ML estimates (not calculations)

ML-r2SCAN meta-GGA run on triclinic Ti3Ga6Co12Ag2Sn4 (P-1) finished: estimated band-gap energy = 0.0 eV
ML-r2SCAN meta-GGA run on Rb2Sc3NbZn26Ni8 (R3m) finished: estimated band-gap energy = 0.0 eV
ML-r2SCAN+U run on orthorhombic BaMnO2I (Cmcm) finished: estimated band-gap energy = 3.0 eV
ML-r2SCAN+U run on rhombohedral InMn3(GaO3)4 (R3) finished: estimated band-gap energy = 1.2 eV
ML-r2SCAN meta-GGA run on tetragonal MnNi7As2 (I4/mmm) finished: estimated band-gap energy = 0.0 eV
ML-r2SCAN meta-GGA run on tetragonal CaNiCuSi2 (I-4m2) finished: estimated band-gap energy = 0.0 eV
ML-r2SCAN meta-GGA run on MgCu4Zn8 (I4/mmm) finished: estimated band-gap energy = 0.0 eV
ML-r2SCAN meta-GGA run on tetragonal TaPd9Ga2 (P4/mmm) finished: estimated band-gap energy = 0.0 eV